Estimates, from a fitted model

For each compound: ML-estimated incompressibility [GPa]; ML-estimated thermal conductivity κ [W/(cm K)]; ML-estimated rigidity modulus [GPa]; ML-estimated melting temperature T_m [kelvins]; ML-estimated volume per atom [Å³]
Ca2N3: 76, 0.054, 38, 1200, 14.71
ZrNb2O7: 132, 0.0240, 66, 1900, 13.24
RbSrY3Se3F6: 58, 0.0171, 32, 1500, 20.0
F2: 4.01, 0.0233, 3.5, 78, 15.15
Sc3Br7: 19.7, 0.0158, 12, 1000, 28.3
Co3AsO7: 138, 0.058, 57, 1500, 10.78
Ru2Ge: 236, 0.073, 80, 1700, 13.87
NdZn2Ge2As5: 68, 0.0190, 35, 1200, 22.4
Ge3As4 (Fd-3m): 57, 0.0492, 34, 850, 21.9
Eu0.92Ca0.08O: 105, 0.0215, 55, 2200, 17.04
SrCaMgTeO6: 131, 0.0262, 77, 2100, 12.34
Cd(CGa)2: 123, 0.084, 74, 1200, 13.53
CaNNi3: 134, 0.182, 60, 1400, 12.54
EuAl2Cd2Ge3: 58, 0.059, 30, 1100, 21.9
Zn(BH4)2 (P42nm, tetragonal): 14.1, 0.0282, 7.0, 370, 10.17
Cd(HF2)2: 35.6, 0.0180, 13, 590, 11.03